Formula & Symmetry & Theory & Wavelength (dip in reflectance) [nm] \\
\hline
vanadium sulfide V$_{3}$S$_{4}$ & Fd$\bar{3}$m & ML-r2SCAN & 549 \\
Sc-Mg-Fe compound ScMg$_{3}$Fe$_{4}$ & I4/mmm & ML-r2SCAN & 463 \\
Y-Nb-Zn-Ga compound YNb$_{9}$ZnGa & P4/mmm & ML-r2SCAN & 453 \\
La-Ir-Al compound La$_{4}$Ir$_{3}$Al & P$\bar{4}$m2 & ML-r2SCAN & 581 \\
Hf$_{3}$Ta$_{5}$In$_{4}$As$_{2}$Os$_{2}$ & P4/mmm & ML-r2SCAN & 530 \\
BaPtCuAl5 & Imm2 & ML-r2SCAN & 657 \\
La3Co7B2 & R-3m & ML-r2SCAN & 526 \\
Y-Pt-Sn compound Y$_{2}$PtSn & Fmmm & ML-r2SCAN & 431 \\
UIn$_{6}$Hg$_{2}$P$_{3}$Pd$_{9}$ & P3m1 & ML-r2SCAN & 522 \\
Sc-Ni-Ir-Sn compound ScNiIrSn & F$\bar{4}$3m & ML-r2SCAN & 555 \\
La-Ru-Sn compound La$_{3}$Ru$_{2}$Sn$_{7}$ & Cmmm & ML-r2SCAN & 480 \\
titanium nickel niobium carbide TiNiNb$_{2}$C$_{4}$ & P2/m & ML-r2SCAN & 465 \\